Estimated by a model fitted to DFT

crystal; symmetry; case; functional; remark; result
α-GaN; -; nearest-neighbor Mn_Ga–Zr_Ga pair; estimated hybrid DFT (HSE06); shallow levels aren't counted; donor level (0/+) below Ec 2 eV
beta-Si3N4; P63/m; vacancy of N next to interstitial O; ML-hybrid DFT (HSE06); -; binding energy (isolated defects minus complex) for (V_N–Oᵢ) (q = +1) from V_N (q = +1) + Oᵢ (q = 0) 2.93 eV
alpha-Ge; -; nearest-neighbor C_Ge–Ti_Ge pair; ML-hybrid DFT (HSE06); -; binding energy (isolated defects minus complex) for (C_Ge–Ti_Ge) (q = 0) from C_Ge (q = 0) + Ti_Ge (q = 0) 0.35 eV
ferroelectric orthorhombic HfO₂; -; nearest-neighbor Lu_Hf–Sn_Hf pair; ML-predicted hybrid DFT (HSE06); -; binding energy (isolated defects minus complex) for Fermi level at the host's own trapped hole's level 0.14 eV
beta-Ga2O3; C2/m; As on Ga's site next to interstitial Cl; surrogate hybrid DFT (HSE06); -; binding energy (isolated defects minus complex) for neutral defects 0.69 eV
4H-SiC; P63mc; interstitial Na next to interstitial vanadium (V, which isn't a vacancy); ML-estimated hybrid DFT (HSE06); shallow levels aren't counted; transition level (3+/4+) above Ev 0.11 eV
tetragonal ZrO₂; -; diffusion of interstitial Ag, charge state +1; ML-predicted DFT (r2SCAN); -; migration barrier 1.66 eV
theta-Al₂O₃; C2/m; nearest-neighbor Sr_Al–Liᵢ pair; surrogate hybrid DFT (HSE06); shallow levels aren't counted; donor level (0/+) above Ev 0.75 eV
InGaZnO₄; P2/m; nearest-neighbor Hf_In–Na_In pair, ordered alloy; ML-estimated hybrid DFT (HSE06); shallow levels aren't counted; acceptor level (−/0) below Ec 2.36 eV
HfZrO₄; Pc; nearest-neighbor Na_Zr–Oᵢ pair, ordered alloy; surrogate hybrid DFT (HSE06); shallow levels aren't counted; acceptor level (−/0) above Ev 1.21 eV
alpha-quartz SiO2; P3221; Nb on Si's site next to Nb on Si's site; estimated hybrid DFT (HSE06); -; binding energy (isolated defects minus complex) for (Nb_Si–Nb_Si) (q = 0) from Nb_Si (q = 0) + Nb_Si (q = 0) 1.1 eV
α-SnO; P4/nmm; nearest-neighbor Ge_Sn–In_Sn pair; ML-hybrid DFT (HSE06); -; binding energy (isolated defects minus complex) for (Ge_Sn–In_Sn) (q = 0) from Ge_Sn (q = 0) + In_Sn (q = -1) + h⁺ 0.09 eV
CdTe; F-43m; P migration by the interstitial mechanism, zinc-blende, charge +1; ML-predicted DFT (r2SCAN); -; migration barrier 0.58 eV
wurtzite AlN; P6₃mc; nearest-neighbor C_Al–Sn_Al pair; ML-hybrid DFT (HSE06); shallow levels aren't counted; triple acceptor level (3−/2−) above Ev 5.2 eV
zinc blende BN; -; nearest-neighbor Ga_B–Ge_B pair; surrogate hybrid DFT (HSE06); shallow levels aren't counted; acceptor level (−/0) above Ev 5.28 eV